Surrogate-model predictions

| Compound | Symmetry | Case | Functional | Remark | Result |
|---|---|---|---|---|---|
| theta-Al2O3 | C2/m | Br on O's site next to Sc on Al's site | ML-predicted HSE | shallow levels aren't counted | E(2+/3+) - E_VBM 0.13 eV |
| baddeleyite (zirconium dioxide) | - | Be_Zr–Li_Zr center | ML-HSE | shallow levels aren't counted | E(1−/0) - E_VBM 1.05 eV |
| bixbyite In2O3 | Ia-3 | Al on In's site next to Ba on In's site | ML-HSE | shallow levels aren't counted | E(1−/0) - E_VBM 1.13 eV |
| tetragonal rutile tin dioxide | - | B_Sn–Mg_Sn center | surrogate HSE | shallow levels aren't counted | E(0/1+) - E_VBM 0.6 eV |
| aluminum nitride (AlN) | - | complex formed by a substitutional yttrium impurity at the aluminum site and interstitial vanadium | surrogate HSE | shallow levels aren't counted | E(0/1+) - E_VBM 4.1 eV |
| 4H-silicon carbide | P63mc | Bi_C–Ru_C center | estimated HSE | shallow levels aren't counted | E(1−/0) - E_VBM 2.6 eV |
| Si2N2O | Cmc21 | C on N's site next to La on Si's site | surrogate HSE | shallow levels aren't counted | E(2−/1−) - E_VBM 3.88 eV |
| monoclinic hafnia | P21/c | Br_O–Cd_Hf center | ML-HSE | shallow levels aren't counted | E(1−/1+) - E_VBM 1.43 eV |
| HZO (HfZrO4) | Pc | Fe_Zr–Si_Hf center, chemically ordered alloy | ML-HSE | shallow levels aren't counted | E(1+/2+) - E_VBM 0.73 eV |
| diamond cubic Si | Fd-3m | interstitial Be next to interstitial Fe | ML-estimated HSE | shallow levels aren't counted | E(1+/2+) - E_VBM 0.02 eV |
| alpha-quartz silica | - | V_O–K_i center | surrogate HSE | shallow levels aren't counted | E(0/1+) - E_VBM 6.05 eV |
| germanium (Ge) | - | O_Ge–Si_Ge center | ML-estimated HSE | shallow levels aren't counted | E(1−/0) - E_VBM 0.65 eV |